Estimated by a model fitted to DFT

[ML-HSE06] 4H-SiC, nearest-neighbor pair of a vacancy on the Si site and Zn at a Si site (remark: shallow levels aren't counted): +1/0 thermodynamic level (from VBM) = 0.08 eV
[surrogate HSE06] corundum (Al2O3), I on the O sublattice next to substitutional B on the Al site (remark: shallow levels aren't counted): transition level above valence band (-1/-3) = 7.69 eV
[surrogate HSE06] monoclinic ZrO2 (space group P21/c), V_O-V_Zr pair (remark: shallow levels aren't counted): +2/+1 level, VBM-referenced = 1.17 eV
[ML-estimated HSE06] HfO2 (space group Pca21), complex of B at a Hf site and a Fe atom at an interstitial site (remark: shallow levels aren't counted): position of the +2/+1 level above the VBM = 2.22 eV